Machine-learning estimates, not calculations

compound & method & remark & work of separation [J/m²] \\
\hline
P4/nmm LaOBr(001) on I-42d AgGaS2(101) & ML-predicted r2SCAN+rVV10 & - & 0.23 \\
Zr(0001) bonded to Si-terminated Mo$_3$Si(110) & ML-predicted r2SCAN+rVV10 & this method has passed no lab check, and failed one on pairs that react & 4.11 \\
Os(0001) bonded to baddeleyite-type HfO$_2$($\bar{1}$11) & ML-predicted r2SCAN+rVV10 & this method failed a lab check: a work of adhesion's change between two substrates & 1.51 \\
Sr(001) on RuO2(100) (rutile structure) & ML-predicted r2SCAN+rVV10 & this method has passed no lab check, and failed one on pairs that react & 3.85 \\
NiAl(110) (Pm$\bar{3}$m) on a TbHg(100) (Pm$\bar{3}$m) substrate & ML-predicted r2SCAN+rVV10 & - & 2.63 \\
Al(110) (Fm$\bar{3}$m) on a HfSi$_2$(021) (Cmcm) substrate & ML-predicted r2SCAN+rVV10 & - & 2.04 \\
P-3m1 CaMg2As2(0001) on Fm-3m NaCl(110) & ML-predicted r2SCAN+rVV10 & - & 0.45 \\
TiB$_2$(0001) (P6/mmm) on a Hf$_2$Si(101) (I4/mcm) substrate & ML-predicted r2SCAN+rVV10 & - & 4.72 \\
SrAg$_5$(0001) (P6/mmm) on a HoAs(100) (Fm$\bar{3}$m) substrate & ML-predicted r2SCAN+rVV10 & - & 1.41 \\
Sn(100) bonded to Bi$_2$O$_3$(010) & ML-predicted r2SCAN+rVV10 & this method failed a lab check: a work of adhesion's change between two substrates & 0.57 \\
Hf$_2$S(10$\bar{1}$2) (P6$_3$/mmc) on a BaS$_3$(100) (P$\bar{4}$2$_1$m) substrate & ML-predicted r2SCAN+rVV10 & this method failed a lab check: work of separation & 3.89 \\
SrNb$_4$O$_6$(001) (P4/mmm) on a NbN(10$\bar{1}$0) (P$\bar{6}$m2) substrate & ML-predicted r2SCAN+rVV10 & - & 2.11 \\
CoSi(100) (P2$_1$3) on a Mo$_3$Ge(100) (Pm$\bar{3}$n) substrate & ML-predicted r2SCAN+rVV10 & - & 3.8 \\
ScPd$_3$(110) (Pm$\bar{3}$m) on a TaNi$_2$(110) (I4/mmm) substrate & ML-predicted r2SCAN+rVV10 & - & 4.13 \\
I4/mmm NbPd3(112) on Pm-3m ScRh3(111) & ML-predicted r2SCAN+rVV10 & - & 4.65 \\
Ni$_3$Si(100) (Pm$\bar{3}$m) on a NbSb$_2$(001) (C2/m) substrate & ML-predicted r2SCAN+rVV10 & - & 3.98 \\
Im-3m Cs(110) on P4/mmm TiAlN2(001) [rock salt (100)] & ML-predicted r2SCAN+rVV10 & - & 0.36 \\
MoO$_2$(101) (P4$_2$/mnm) on a Nb$_5$Ge$_3$(101) (I4/mcm) substrate & ML-predicted r2SCAN+rVV10 & - & 3.38 \\
MoC(11$\bar{2}$0) (P$\bar{6}$m2) on a Si$_2$N$_2$O(100) (Cmc2$_1$) substrate & ML-predicted r2SCAN+rVV10 & this method failed a lab check: work of separation & 3.11 \\
Li(110) bonded to Li$_2$SiO$_3$(100) & ML-predicted r2SCAN+rVV10 & this method failed a lab check: a work of adhesion's change between two substrates & 0.69 \\
Mg(0001) bonded to Al-terminated V$_2$AlC(0001) & ML-predicted r2SCAN+rVV10 & this method has passed no lab check, and failed one on pairs that react & 1.68 \\
TaN(10$\bar{1}$1) (P$\bar{6}$2m) on a MnSb(10$\bar{1}$1) (P6$_3$/mmc) substrate & ML-predicted r2SCAN+rVV10 & - & 2.14 \\
NbIr$_3$(111) (Pm$\bar{3}$m) on a SrAg$_5$(11$\bar{2}$1) (P6/mmm) substrate & ML-predicted r2SCAN+rVV10 & - & 2.77 \\
MgPd(100) (Pm$\bar{3}$m) on a CrO$_2$(101) (P4$_2$/mnm) substrate & ML-predicted r2SCAN+rVV10 & - & 3.02 \\